According to ML-DFT-r2SCAN, monoclinic Sc4BiAsTe2 [P2/m, no. 10] has a plasma frequency of 3.35 eV.

According to ML-DFT-r2SCAN, Y5Ru4In [P4/mmm] has a shear modulus μ of 43.5 GPa.

According to ML-DFT-HSE06, rhombohedral Zn13N2 [R-3m, no. 166] has a predicted band gap of 0.00 eV.

According to ML-r²SCAN+rVV10, non-crystalline (In2O3)0.398(Ga2O3)0.372(WO3)0.23 (remark: a learned potential made the glass) has an energy of formation ΔEf of -1.95 eV per atom.

At the ML-HSE06 with spin–orbit coupling level, ZnSe0.5625S0.4375/In0.1875Al0.25Ga0.5625As0.25P0.75 on GaAs(110) (remark: this method failed a lab check) shows a valence band offset ΔEv (positive if lower in In0.1875Al0.25Ga0.5625As0.25P0.75) of -0.73 eV.

According to ML-r²SCAN+rVV10, non-crystalline B44C36N20 (at.%, 3.011 g/cc) (remark: a learned potential made the glass) has an E of 539 GPa.

According to ML-DFT-r2SCAN, rhombohedral Al3RhS6 [R3, no. 146] has a r2SCAN electronic dielectric constant of 8.4.

According to ML-DFT-r2SCAN, orthorhombic K2TiO3(OH)2 [P2_12_12_1, no. 19] has a shear modulus μ of 13.5 GPa.